Estimates, from a fitted model

Columns: ML-estimated formation enthalpy [eV per atom]; ML-estimated incompressibility [gigapascals]
Zn₂Se₃O₈ -1.21 40
Cs2NaHoCl6 -2.50 21
CaZr2O5 -3.71 150
Na₅Pr₃Nb₂O₁₂ -2.93 90
BaMgH₄O₄ -1.95 38
Ba₂La -0.01 13
Cs2TeF6 -2.58 16
Y₆SiSe₅ -1.90 76
Cs₄EuI₆ -1.79 12
LuSc2 -0.13 54
Mg₃O -1.26 64
zirconium difluoride (ZrF₂) -3.28 80
DySI -2.05 25
MgH8SeO8 -1.26 30
CaBe₁₃ -0.07 100
LaTeS -1.87 63
TeFe₂O₄ -1.38 74
Cs3AlH6 -0.33 14
Gd0.95Eu0.05CoO2.968 -2.60 180
Pd₄O -0.18 170
KAu2Cl7 -0.74 14
LiY₂NbO₆ -3.36 110
DyRhO3 -2.50 200
ZnAsS -0.55 46
CaHN -0.86 52
Sn₀.₈₈In₀.₁₂S -0.49 34
Rb3C2Br7 -0.99 10
TiAl₄ -0.31 100
Na5Si2Te2 -0.59 23
Lu₅Ru₂ -0.41 79
HfAu -0.59 160
Ir₀.₉₉Co₀.₀₁Bi₂ -0.04 110